Compound; Space group; Theory; Result
YHf3AlB2Ru2; P-3, #147; ML-DFT (r2SCAN); density 9.9 g/cm³
Ti6CoAs2; P-62m, #189; ML-DFT (r2SCAN); permittivity at 633 nm (ε2) 22.4